Q: What does ML-r²SCAN+rVV10 give for BaAl8Zn3Sn3Sb2O22 (space group P4bm)?
A: The elastic shear modulus is 40.4 GPa.

Q: What does ML-r²SCAN with HSE06 band edges give for Ta3Sn on Si(001), with segregated Ca (remark: this method failed a lab check)?
A: The electron Schottky barrier is 0.28 eV.

Task: estimate the ML-r²SCAN+rVV10 result for Zn2Sn2As3P (space group P-43m) (at 300 K).
Answer: lattice thermal conductivity κl in the absence of isotopic disorder 23.4 W/m-K

Q: What does ML-DD-r²SCANH with spin-orbit coupling give for NaCu3Te2 (space group C2/m)?
A: The estimated band gap is 1.20 eV.

Task: estimate the ML-r²SCAN with HSE06 band edges result for Ni2Si on an AlGaN2(0001) substrate (remark: this method failed a lab check).
Answer: electron Schottky barrier 1.95 eV

Q: What does ML-r2SCAN give for Mn1 V3 Zn12 (space group P4/mmm, #123)?
A: The ΔEf is -0.11 eV/atom.

Task: estimate the ML-r²SCAN+rVV10 result for one germanium and one actinium atom with their lattice sites swapped in ordered Ac3GeP0.5Sb1.5 (space group P4mm, #99) (charge: 0).
Answer: antisite pair formation energy (nearby sites) 5.18 eV

Q: What does an ML model of the study of adsorption in HSE06 (starting from r²SCAN's structures) give for the (12-32) facet of Fe1 O6 Sc3 (space group R-3, #148)?
A: The adsorption energy E_ads of H2O calculated with the HSE06 hybrid functional is -1.03 eV.

Q: What does ML-r²SCAN+rVV10 give for ML antimonene in contact with Re(0001)?
A: The rigid work of separation is 1.57 J/m².

Q: What does ML-r²SCAN with HSE06 band edges give for Ti3Pd5 on a ZnO(0001) substrate (remark: this method failed a lab check)?
A: The electron Schottky barrier is -0.73 eV.

Task: estimate the ML-r²SCAN+rVV10 result for Ag1 Ni1 P20 (space group P6_3mc, #186).
Answer: ΔEf 0.01 eV/atom

Q: What does ML-r²SCAN+rVV10 with HSE06 band edges give for I on the Se site in ordered Cs1.5Li0.5AgSe6 (space group R-3, #148) (defect formation energy minimized over growth conditions) (remark: further charges may be stable)?
A: The E_form (EF at midgap) is 1.23 eV.

Task: estimate the ML-HSE06 result for Be2 Cl6 Se7 (space group C222, #21).
Answer: estimated band gap 2.38 eV

Task: estimate the ML-r2SCAN result for HfCoSn (space group P-62m).
Answer: plasma frequency ωp 1.93 eV

Q: What does ML-r2SCAN give for TaPdGe (space group P-62m)?
A: The plasma frequency ωp is 2.48 eV.

Task: estimate the ML-r²SCAN with hybrid band edges result for the amorphous Ba0.8Ni0.2O/4H-SiC interface (remark: a learned potential made the glass; this method failed a lab check).
Answer: CBO (Ba0.8Ni0.2O1 relative to 4H-SiC) -0.22 eV

Q: What does ML-r2SCAN give for Cu9 Fe15 Ho1 Pd3 (space group P6_3/mmc, #194)?
A: The elastic shear modulus is 56 GPa.

Task: estimate the ML-r²SCAN0 result for Sr2CoPdO4 (space group P2/m).
Answer: εs 11.9

Q: What does ML-HSE06 + spin-orbit coupling give for In0.8125Ga0.1875P/Al0.8125Ga0.1875As0.8125Sb0.1875 on GaSb(110) (remark: this method failed a lab check)?
A: The CBO (Al0.8125Ga0.1875As0.8125Sb0.1875 relative to In0.8125Ga0.1875P) is 0.59 eV.

Task: estimate the ML model of the study of a defect (r²SCAN, against HSE06's band edges, with one trapped carrier's self-interaction removed) result for Sn on the Al site in Al1 Cs1 Te2 (space group I-42d, #122) (remark: further charges may be stable).
Answer: ΔHf of the defect at EF = E_VBM + Eg/2 in its most favorable growth limit 0.68 eV

Q: What does ML-r2SCAN give for amorphous (HfO2)0.88(SrO)0.12 (remark: a learned potential made the glass)?
A: The ε(0) is 18.0.

Task: estimate the ML-r2SCAN result for the (10-17) facet of ordered Ga0.5Al1.5O3 (space group R-3, #148).
Answer: VBM depth below vacuum 6.68 eV

Q: What does ML-r²SCAN with HSE06's shift give for amorphous La30Se22S48 (at.%) (remark: a learned potential made the glass; this method failed a lab check)?
A: The estimated E_Tauc is 2.47 eV.

Q: What does ML-r²SCAN with HSE06's shift give for amorphous Zn2Sb22Te76 (at.%) (remark: a learned potential made the glass; this method failed a lab check)?
A: The estimated E_Tauc is 0.53 eV.

Q: What does ML-PBEsol give for Al1 Bi1 Nb6 (space group Pm-3, #200)?
A: The elastic shear modulus is 37.7 GPa.

Q: What does ML-r2SCAN give for dilute-limit Rh incorporation in iridium (space group Fm-3m, #225)?
A: The dissolution energy from the elemental solute is -0.09 eV.

Q: What does ML-r²SCAN+U+rVV10 give for the (001) surface of MoOF4 (space group I4/m)?
A: The VBM depth below vacuum is 10.22 eV.

Q: What does ML-r²SCAN+rVV10 give for Fm-3m LaSe(100) on P42/mnm ZnSb2O6(100) (remark: this method failed a lab check)?
A: The work of separation is 3.00 J/m².

Q: What does ML-r2SCAN give for a neutral O monovacancy in Al8 O24 Th1 Y7 (space group R32, #155) (O-rich limit)?
A: The defect formation energy is 6.61 eV.

Task: estimate the ML-r2SCAN result for the (112) facet of Ag16 Al15 Bi1 Se24 Te8 (space group P1, #1).
Answer: surface energy 0.37 J/m²

Task: estimate the ML-r2SCAN result for In2Te2O9 (space group R-3c).
Answer: estimated band gap 1.51 eV

Task: estimate the ML-r2SCAN result for the (210) surface of HfNiGa (space group Pnma).
Answer: electron work function 4.24 eV